face-centered tetragonal In, Y in dilute solid solution | ML-r2SCAN meta-GGA | solution energy referenced to the solute's elemental chemical potential: -1.50 eV